Estimates, from a fitted model

# ML-estimated energy gap [eV]; ML-estimated shear modulus [gigapascals]
NiS6Ta2 | 0.56 30
Al0.9In0.1N | 4.96 120
cubic HoN0.85Br0.15 (#225) | 2.10 90
Ba2ZrGe2O8 | 5.09 37
Y6Te2Si3In4Se19 | 1.77 21
Na1.9Li0.1SO4 | 7.25 22
NaNb2AsS10 | 1.75 14
Sr3LaAs3O12 | 5.04 41
Sr3ZnTa1.84Nb0.16O9 | 4.26 64
Cu3As0.73Sb0.27S4 | 1.18 30
LaTlSe1.8S0.2 | 1.81 19
Zn3Bi2FeO9 | 1.79 51
Ag1.602Cu0.178Se | 0.57 14
cubic Y4Sn0.41Si2.59O12 (#220) | 6.01 68
Mg0.7Zn0.3GeAs2 | 1.34 30
Cd0.72Zn0.28S0.5Se0.5 | 2.24 20
Ho0.33Lu0.67VO4 | 3.66 54
BaNi0.5Fe1.5Se3 | 0.29 17
BaSi4S4 | 2.25 20
hexagonal BeZn3S4 (#186) | 4.14 38
Ni2IN | 1.19 29
Ga0.9Hg0.1Sb0.9S0.1 | 0.61 29
Ba4CdNa6S14Sn3 | 2.94 18
EuS2 | 1.57 33
Ge0.09TePb0.91 | 0.30 23
AgLi2SbSe4 | 1.25 12
Cd3Sb2S7 | 1.97 16
BaSm2Se4 | 2.14 27
BiB | 0.75 55
CaPrGaS4 | 3.02 26
CsSrAsO4 | 5.32 26
CuSnRhSe2S2 | 0.72 31